These calculated values have been blurred a little, so none is exact

- corundum (Al2O3), complex of a Ge atom occupying an Al site and a vacancy on the Al site: approximate HSE06 (remark: Ge_Al–v_Al(-4) may not be converged; Ge_Al–v_Al can rearrange into a lower defect) -2/-4 charge-state transition energy above the VBM 6.4 eV
- HfZrO4 (Pc), vacant O site immediately neighbouring a single La atom replacing Hf, an ordered alloy: approximate HSE06 binding energy with pair and constituents neutral 4.19 eV
- bixbyite Y2O3, nearest-neighbor pair of N at an O site and substitutional F on the O sublattice: approximate HSE06 binding energy for F_O(+1) + N_O(0) → F_O–N_O(+1) -0.14 eV
- 3C-SiC (F-43m), empty C lattice site and a single C vacancy on neighbouring sites: approximate HSE06 ε(+4/+3) above the valence band maximum 0.29 eV
- monoclinic HfO2, substitutional In on the Hf site and La on the Hf sublattice on neighbouring sites: approximate HSE06 (remark: the host may rearrange around In_Hf–La_Hf(0)) energy lowering upon pairing, In_Hf(0) + La_Hf(0) → In_Hf–La_Hf(0) 0.86 eV
- WS2 (P63/mmc), Ge_i^0, bulk 2H: approximate r2SCAN (remark: r2SCAN's barrier changed by -0.12 eV from the smaller supercell to the larger, so it may not be converged in the cell's size) migration enthalpy (within the (0 0 1) plane) 0.48 eV
- silicon, first-neighbour pair formed by Bi on the Si sublattice and Zn on the Si sublattice: approximate HSE06 binding energy (positive if they attract) (Bi_Si(+1) + Zn_Si(-2) → Bi_Si–Zn_Si(-1)) 1.37 eV
- La2O3 (P-3m1), interstitial Mo diffusion, hexagonal, charge +2: approximate HSE06 (remark: The lowest form's or the saddle's largest moves, in the smaller cell and then in HSE06, add up to over 0.8 Å, so HSE06's value is less sure; If the spin changes on the way, to 2 unpaired electrons, the barrier in r2SCAN could be as low as 2.43 eV; If the spin changes on the way, to 2 unpaired electrons, the barrier in HSE06 could be as low as 2.43 eV) migration barrier (within the (0 0 1) plane) 3.17 eV
- rhombohedral LaAlO3 (R-3c), La vacancy: approximate HSE06 ε(+2/+1) above the valence band maximum 0.26 eV
- TiO2 (P42/mnm), interstitial bromine diffusion, rutile, charge +1: approximate r2SCAN migration barrier (in all three dimensions) 1.06 eV
- wurtzite GaN, C_N-Fe_Ga pair: approximate HSE06 (remark: C_N–Fe_Ga(+3) has rearranged away from the named sites; the host may rearrange around C_N(+3)) binding energy with the Fermi level at the valence band's top 1.68 eV
- monoclinic ZrO2, Al on Zr's site next to Hf on Zr's site: approximate HSE06 binding energy of the pair in charge state 0 0.3 eV
- alpha-quartz SiO2 (P3221), nearest-neighbour configuration of substitutional B on the Si site and N substituting for O: approximate HSE06 (remark: B_Si–N_O(+2) has rearranged away from the named sites; the host may rearrange around B_Si–N_O(+2)) transition level above valence band (+2/+1) 0.2 eV
- rutile SnO2 (P42/mnm), Ta_Sn-V_O pair: approximate HSE06 binding energy of the +3 complex -0.63 eV
- β-Si3N4, P on Si's site next to Si on N's site: approximate HSE06 (remark: P_Si–Si_N(-1) can rearrange into a lower defect; P_Si–Si_N can rearrange into a lower defect) binding energy (positive if they attract) (P_Si(0) + Si_N(-1) → P_Si–Si_N(-1)) 4.58 eV
- h-BN (P63/mmc), Mg_B-N_B pair: approximate HSE06 (remark: Mg_B–N_B(-2) has rearranged away from the named sites; some electrons of Mg_B–N_B(-2) may be the host's own; the host may rearrange around Mg_B–N_B(-2); the host may rearrange around N_B(-1)) Fermi-level-dependent binding energy at the conduction band's bottom 0.55 eV
- crystalline InGaZnO4, with Ga and Zn ordered in rows, +3 state of the interstitial Mn atom, unpaired electrons: 4: approximate r2SCAN (remark: In r2SCAN a form with the displaced host atom further from the guest, or the host further rearranged, lies up to 0.1 eV below the lowest compact form) migration barrier (along [0 1 0]) 0.95 eV
- GeO2 (P3121), interstitial carbon diffusion, α-quartz, charge +4: approximate r2SCAN (remark: r2SCAN's barrier changed by +0.40 eV from the smaller supercell to the larger, so it may not be converged in the cell's size; In r2SCAN a form with the displaced host atom further from the guest, or the host further rearranged, lies up to 0.3 eV below the lowest compact form) rate-limiting migration barrier (in all three dimensions) 1.86 eV
- HfSiO4 (I41/amd), nearest-neighbour pair of one H atom in an interstitial position and the N-on-O substitution: approximate HSE06 transition level below conduction band (+2/0) 6.1 eV
- beta-Ga2O3 (C2/m), nearest-neighbor pair of Cl on the O site and C substituting for O: approximate HSE06 binding energy (positive if they attract) (between neutral defects) 0.71 eV